ML-r2SCAN predicts that amorphous TaIrCoSi (atomic ratio Ta:Ir:Co:Si = 48:27:13:12) (remark: a learned potential made the glass) has a mass per unit volume of 15.62 g/cm³. ML-r2SCAN+rVV10 predicts that amorphous Si28.3P3.3Sr1.7O66.7 (remark: a learned potential made the glass) has a mass per unit volume of 2.37 g/cm³. ML-r2SCAN+rVV10 gives amorphous Zr36Hf31La20Ti13 oxide (remark: a learned potential made the glass) a mass per unit volume of 6.68 g/cm³. ML-r2SCAN+rVV10 gives amorphous Ge31In19Te50 (remark: a learned potential made the glass) a mass per unit volume of 5.69 g/cm³. ML-r2SCAN+rVV10 predicts that amorphous La71Hf18Ti11 oxide (remark: a learned potential made the glass) has a mass per unit volume of 6.59 g/cm³. ML-r2SCAN+rVV10 gives amorphous Mg59Ca41 oxide (remark: a learned potential made the glass) a mass per unit volume of 2.91 g/cm³. ML-r2SCAN+rVV10 predicts that amorphous Ta71Ti15Si10Ba4 oxide (remark: a learned potential made the glass) has a mass per unit volume of 6.53 g/cm³. ML-r2SCAN+rVV10 gives amorphous Si71B16Ge13 oxide (remark: a learned potential made the glass) a mass per unit volume of 2.36 g/cm³. ML-r2SCAN+rVV10 gives amorphous GeAsSbTe (atomic ratio Ge:As:Sb:Te = 29:18:21:32) (remark: a learned potential made the glass) a mass per unit volume of 5.55 g/cm³. ML-r2SCAN predicts that amorphous ZrHfAl (atomic ratio Zr:Hf:Al = 63:21:16) (remark: a learned potential made the glass) has a mass per unit volume of 7.58 g/cm³. ML-r2SCAN+rVV10 predicts that amorphous Hf37Al25W22Zn16 oxide (remark: a learned potential made the glass) has a mass per unit volume of 6.77 g/cm³. ML-r2SCAN+rVV10 predicts that amorphous Ti77Ge23 oxide (remark: a learned potential made the glass) has a mass per unit volume of 3.95 g/cm³. ML-r2SCAN+rVV10 gives amorphous As39Hf34Mo27 oxide (remark: a learned potential made the glass) a mass per unit volume of 5.57 g/cm³. ML-r2SCAN+rVV10 predicts that amorphous PTeSe (atomic ratio P:Te:Se = 6:79:15) (remark: a learned potential made the glass) has a mass per unit volume of 5.43 g/cm³. ML-r2SCAN+rVV10 gives amorphous Ti40La35Ni18Sr7 oxide (remark: a learned potential made the glass) a mass per unit volume of 5.22 g/cm³. ML-r2SCAN+rVV10 gives amorphous Si56Cu44 oxide (remark: a learned potential made the glass) a mass per unit volume of 3.20 g/cm³.